Estimated by a model fitted to DFT

compound  space group  system  method  remark  result
bixbyite In2O3  Ia-3  W substituting for In adjacent to one Li atom in place of a host In atom  ML-HSE06  shallow levels aren't counted  +2/+1 thermodynamic level (from VBM) 0.36 eV
diamond cubic Si  Fd-3m  Mo on Si's site next to interstitial Na  ML-predicted HSE06  shallow levels aren't counted  transition level above valence band (+3/+2) 0.07 eV
wurtzite AlN  P63mc  Fe_i interstitial beside phosphorus at a nitrogen site  ML-HSE06  shallow levels aren't counted  transition level for +2/+1 relative to the VBM 1.58 eV
diamond-cubic Ge  Fd-3m  complex of Ti on the Ge site and a N atom at an interstitial site  surrogate HSE06  shallow levels aren't counted  thermodynamic 0/-1 level above the valence band 0.5 eV
4H-SiC  -  nearest-neighbor pair of Zn in place of one Si atom and Mg on the Si site  estimated HSE06  shallow levels aren't counted  position of the 0/-1 level above the VBM 0.54 eV
anatase (TiO2)  -  extra, interstitial potassium atom beside an iron interstitial  estimated HSE06  shallow levels aren't counted  transition level above valence band (+4/+3) 1.49 eV
tetragonal SrTiO3  -  single W atom replacing Sr and a single F atom replacing O side by side  ML-predicted HSE06  shallow levels aren't counted  +5/+4 charge-state transition energy above the VBM 1.79 eV
zinc-blende GaP  F-43m  nearest-neighbor pair of interstitial iron and selenium at a phosphorus site  estimated HSE06  shallow levels aren't counted  position of the +2/+1 level above the VBM 0.64 eV
wurtzite ZnO  -  Ag_Zn-P_O complex  estimated HSE06  shallow levels aren't counted  position of the -1/-2 level above the VBM 2.46 eV
hexagonal GeO2  -  W substituting for Ge with substitutional Cd on the Ge site as its nearest neighbour  ML-HSE06  shallow levels aren't counted  thermodynamic 0/-1 level above the valence band 4.25 eV
sinoite (Si2N2O)  -  complex of Mg substituting for Si and Te in place of one N atom  ML-predicted HSE06  shallow levels aren't counted  ε(+1/0) − E_V 2.04 eV
beta-Si3N4  -  one Zr atom in place of a host Si atom next to an extra O atom between lattice sites  ML-predicted HSE06  shallow levels aren't counted  transition level for 0/-2 relative to the VBM 2.33 eV
α-Al2O3  R-3c  Cl-on-O substitution next to the Be_Al substitutional defect  estimated HSE06  shallow levels aren't counted  +2/+1 thermodynamic level (from VBM) 0.79 eV
β-Ga2O3  -  Al on the Ga site paired with Se substituting for O  ML-estimated HSE06  shallow levels aren't counted  location of ε(+4/+2) above the valence band edge 0.73 eV
HfSiO4  I41/amd  complex of a Be_Si substitution and P in place of one Hf atom  ML-estimated HSE06  shallow levels aren't counted  ε(0/-1) referenced to the valence band edge 1.38 eV
polar orthorhombic HfO2  Pca21  Sn substituting for Hf and W at a site normally held by Hf side by side  ML-predicted HSE06  shallow levels aren't counted  ε(+1/0) referenced to the valence band edge 3.51 eV
hexagonal La2O3  -  complex of Ta substituting for La and one Ti atom in place of a host La atom at nearest-neighbour separation  ML-HSE06  shallow levels aren't counted  thermodynamic charge transition level (0/-1) from the valence band 4.53 eV
zinc-blende BAs  -  first-neighbour pair formed by substitutional F on the As site and As on the B sublattice  ML-predicted HSE06  shallow levels aren't counted  +2/+1 level, VBM-referenced 0.22 eV
HfZrO4  Pc  nearest-neighbor pair of Ca on the Zr site and C substituting for O, an ordered alloy  surrogate HSE06  shallow levels aren't counted  transition level for -1/-2 relative to the VBM 3.54 eV
monoclinic ZrO2  -  first-neighbour pair formed by W at a site normally held by Zr and a single Nb atom replacing Zr  surrogate HSE06  shallow levels aren't counted  energy of the +3/+2 transition above the valence band top 2.85 eV
hexagonal BN  -  Co interstitial next to the Ta-on-B substitution  ML-estimated HSE06  shallow levels aren't counted  +3/+2 level, VBM-referenced 1.41 eV
zinc-blende SiGe  F-43m  complex of Bi at a Si site and C substituting for Ge, an ordered alloy  estimated HSE06  shallow levels aren't counted  transition level for 0/-1 relative to the VBM 0.81 eV
α-quartz SiO2  -  K_i interstitial beside the O vacancy  ML-HSE06  shallow levels aren't counted  transition level above valence band (+1/0) 6.05 eV
2H-WS2  P63/mmc  nearest-neighbour pair of Ta on the W sublattice and Ni on the W sublattice  estimated HSE06  shallow levels aren't counted  0/-1 level, VBM-referenced 0.06 eV